ML-r²SCAN predicts that Mn<sub>2</sub>ThO<sub>4</sub> in #88 has a r2SCAN high-frequency relative permittivity of 4.83.

ML-r²SCAN gives the (100) strontium pyrovanadate surface in #63 (from the bulk band edges) a valence band maximum below the vacuum level of 6.25 eV.

ML-r²SCAN gives MgZrAgIn in #164 a plasma frequency ω<sub>p</sub> of 3.33 eV.

ML-r²SCAN gives Fr<sub>2</sub>NaInBi<sub>2</sub> in #72 an ion-clamped dielectric constant of 9.5.

ML-r2SCAN, quasi-harmonic to first order gives RuMnAsO6 in P-3 an α<sub>V</sub>/3 at 300 K (r2SCAN) of 7.3 10⁻⁶/K.

ML-r²SCAN predicts that a neutral missing O atom in Cs<sub>3</sub>Ru<sub>4</sub>O<sub>14</sub> in #5 (O-rich) has a formation energy E<sub>f</sub> of 0.16 eV.

ML-r2SCAN+U gives a neutral missing O atom in LuVO<sub>3</sub> perovskite (O-rich) a formation energy E<sub>f</sub> of 6.40 eV.

ML-r2SCAN+rVV10 with HSE06 band edges predicts that the H interstitial in beryllium chloride in #72 (in the growth that favours it most) (remark: further charges may be stable) has a defect formation energy at mid-gap of 2.90 eV.

ML-r²SCAN gives a Ni<sub>2</sub>Ge/AlGaSb<sub>2</sub>(110) Schottky contact an interface energy per unit area of 0.73 J/m2.

ML-r2SCAN+rVV10 with HSE06 band edges gives R-3c Ga2O3(0001) on I-42m Cu2HgSiTe4(110) a valence band lineup (Ga<sub>2</sub>O<sub>3</sub> measured from Cu<sub>2</sub>HgSiTe<sub>4</sub>) of -2.73 eV.

ML-r²SCAN gives Y<sub>2</sub>ScSn<sub>2</sub> in #71 a formation energy from the elements of -0.77 eV/atom.

ML-r²SCAN predicts that the (111) Cu<sub>5</sub>AgP surface in #123 has a vacuum work function of 4.65 eV.